Estimates, from a fitted model

Columns: ML-estimated θ_D [K]; ML-estimated hardness H [GPa]
YbIr0.1Co0.9Ge3 278 4.39
SiRh2 373 8.2
LaHgPt 171 3.32
Tb0.75Y1.25C3 (I-43d) 471 10.1
Ba0.85Ir4As9.6Se2.4 285 6.8
Ba0.85Sr0.15Tl3 (P63/mmc) 128 1.05
Rh15In2Te15 (Pm-3m) 238 4.35
SmFe0.95Ru0.05AsO0.78F0.22 306 5.2
YbCr6Ge6 (P6/mmm) 444 6.5
CdInAgS3 202 1.63
Dy4Zn12Fe6Ni5Ge21 359 5.8
Ta0.7614Hg0.0486CoSb 319 7.3
Ni0.495Co0.3712Sb1.01Pd0.1237 (Pm-3m) 288 5.8
CeNi0.64Bi2.03Ru0.16 (P4/nmm) 181 2.15
Rb0.2Tl0.8CuZrTe3 157 1.58
Sr3V2Ni3Bi2O14 359 5.2
Ag0.01Te0.15SSe1.85Bi2 (Pnma) 174 0.97
Mg0.95Pd0.05 376 1.12
HfRhPb 211 4.26
Re0.97I0.03 392 5.7
RbTa 107 0.92
LaSr0.74Ba0.26NiO4 384 7.3
Ba5As3 174 1.69
FeSiS3 309 3.11
Co1.1875Ni0.0625Ge 421 7.3
HfNbTiVAs 336 7.1
Y0.95Ce0.05V6Sn6 403 5.6
TiAs12Os4 369 8.6
Ba2Mn2Bi2I 156 1.33
Ti3P 413 10.4
Co3Li2S2 375 3.53
GdNiI 181 2.43